Compound  Method  Remark  Result
β-Al1.25Ga0.75O3/β-Al0.5Ga1.5O3 on β-Ga2O3(001)  an ML model of a dielectric-dependent hybrid + spin-orbit coupling  this method failed a lab check  electron barrier from β-Al$_{1.25}$Ga$_{0.75}$O$_3$ into β-Al$_{0.5}$Ga$_{1.5}$O$_3$ -0.72 eV
SrZr$_{0.75}$Ge$_{0.25}$O$_3$/LaAl$_{0.5}$Sc$_{0.5}$O$_3$ heterojunction grown on LaScO$_3$(001)  an ML model of a dielectric-dependent hybrid + spin-orbit coupling  this method failed a lab check  electron barrier from SrZr$_{0.75}$Ge$_{0.25}$O$_3$ into LaAl$_{0.5}$Sc$_{0.5}$O$_3$ 0.58 eV
LaScO$_3$/KTaO$_3$ heterojunction grown on PrScO$_3$(001)  an ML model of a dielectric-dependent hybrid + spin-orbit coupling  this method failed a lab check  electron barrier from LaScO$_3$ into KTaO$_3$ -2.50 eV
YScO3/AgTaO3 on NaNbO3(001)  an ML model of a dielectric-dependent hybrid + spin-orbit coupling  this method failed a lab check  electron barrier from YScO$_3$ into AgTaO$_3$ -2.98 eV
Sr0.5Pb0.5HfO3/BaTiO3 on Ba0.5Ca0.5Zr0.5Hf0.5O3(001)  an ML model of a dielectric-dependent hybrid + spin-orbit coupling  this method failed a lab check  electron barrier from Sr$_{0.5}$Pb$_{0.5}$HfO$_3$ into BaTiO$_3$ -1.54 eV
Ba$_{0.5}$Sr$_{0.5}$TiO$_3$/LaScO$_3$ heterojunction grown on Ba$_{0.5}$Pb$_{0.5}$Hf$_{0.25}$Sn$_{0.75}$O$_3$(001)  an ML model of a dielectric-dependent hybrid + spin-orbit coupling  this method failed a lab check  electron barrier from Ba$_{0.5}$Sr$_{0.5}$TiO$_3$ into LaScO$_3$ 2.58 eV
LaAl$_{0.25}$Y$_{0.75}$O$_3$/BiIn$_{0.25}$Lu$_{0.75}$O$_3$ heterojunction grown on PrScO$_3$(001)  an ML model of a dielectric-dependent hybrid + spin-orbit coupling  this method failed a lab check  electron barrier from LaAl$_{0.25}$Y$_{0.75}$O$_3$ into BiIn$_{0.25}$Lu$_{0.75}$O$_3$ -2.25 eV
BaZrO$_3$/La$_{0.5}$Y$_{0.5}$Sc$_{0.75}$In$_{0.25}$O$_3$ heterojunction grown on BaSnO$_3$(001)  an ML model of a dielectric-dependent hybrid + spin-orbit coupling  this method failed a lab check  electron barrier from BaZrO$_3$ into La$_{0.5}$Y$_{0.5}$Sc$_{0.75}$In$_{0.25}$O$_3$ 1.31 eV
SrGeO$_3$/KTa$_{0.5}$Nb$_{0.5}$O$_3$ heterojunction grown on KTaO$_3$(001)  an ML model of a dielectric-dependent hybrid + spin-orbit coupling  this method failed a lab check  electron barrier from SrGeO$_3$ into KTa$_{0.5}$Nb$_{0.5}$O$_3$ 0.94 eV
KTaO$_3$/BaSnO$_3$ heterojunction grown on PbHf$_{0.5}$Sn$_{0.5}$O$_3$(001)  an ML model of a dielectric-dependent hybrid + spin-orbit coupling  this method failed a lab check  electron barrier from KTaO$_3$ into BaSnO$_3$ -0.78 eV
PbTiO3/LaSc0.25Lu0.75O3 on PbZr0.25Hf0.75O3(001)  an ML model of a dielectric-dependent hybrid + spin-orbit coupling  this method failed a lab check  electron barrier from PbTiO$_3$ into LaSc$_{0.25}$Lu$_{0.75}$O$_3$ 3.44 eV
SrSnO$_3$/BiGa$_{0.25}$Sc$_{0.75}$O$_3$ heterojunction grown on Sr$_{0.5}$Pb$_{0.5}$HfO$_3$(001)  an ML model of a dielectric-dependent hybrid + spin-orbit coupling  this method failed a lab check  electron barrier from SrSnO$_3$ into BiGa$_{0.25}$Sc$_{0.75}$O$_3$ 0.65 eV